compound; space group; theory; plasma frequency ω_p [eV]
IrCu4Zn3; Immm; ML-r2SCAN meta-GGA; 5.45
Nb4Ir5Ga; Pmmm; ML-r2SCAN meta-GGA; 6.11